Estimated by a model fitted to DFT

| Crystal | Symmetry | Case | Functional | Remark | Result |
|---|---|---|---|---|---|
| zinc-blende GaAs | - | Al<sub>Ga</sub>-As<sub>Ga</sub> complex | ML-HSE06 hybrid DFT | - | binding energy (positive if they attract) (Fermi level at the valence band's top) -0.01 eV |
| 4H-SiC | - | V<sub>C</sub>-mediated Cl<sub>C</sub> diffusion, 1+ charge state | ML-r2SCAN meta-GGA | - | migration barrier 4 eV |
| polar orthorhombic HfO<sub>2</sub> | Pca2<sub>1</sub> | Se<sub>O</sub>-Ta<sub>Hf</sub> complex | ML-estimated HSE06 hybrid DFT | - | binding energy (positive if they attract) (Se_O(0) + Ta_Hf(0) → Se_O–Ta_Hf(0)) 0.52 eV |
| rhombohedral AlLaO<sub>3</sub> | - | W<sub>Al</sub>-Cu<sub>i</sub> complex | ML-estimated HSE06 hybrid DFT | - | binding energy (positive if they attract) (W_Al(+2) + Cu_i(+1) → W_Al–Cu_i(+3)) 0.07 eV |
| InGaZnO4 | P2/m | W on Ga's site next to Y on Ga's site, an ordered alloy | ML-HSE06 hybrid DFT | - | binding energy (positive if they attract) (W_Ga(+3) + Y_Ga(0) → W_Ga–Y_Ga(+3)) 0.19 eV |
| wurtzite ZnO | P63mc | Al on Zn's site next to Si on O's site | estimated HSE06 hybrid DFT | - | binding energy (positive if they attract) (Al_Zn(+1) + Si_O(0) → Al_Zn–Si_O(+1)) -0.08 eV |
| monoclinic ZrO<sub>2</sub> | P2<sub>1</sub>/c | C<sub>O</sub>-W<sub>Zr</sub> complex | ML-estimated HSE06 hybrid DFT | - | binding energy (positive if they attract) (Fermi level at mid-gap) 1.08 eV |
| beta-Si3N4 | P63/m | Sn on Si's site next to Zr on Si's site | ML-HSE06 hybrid DFT | shallow levels aren't counted | transition level above valence band (0/-2) 3.99 eV |